Machine-learning estimates, not calculations

Crystal  Space group  Case  Theory  Eb for EF at the CBM (> 0 is attractive) [eV]
alpha-Al2O3  R-3c  Hf on Al's site next to Sn on Al's site  ML-estimated HSE  1.09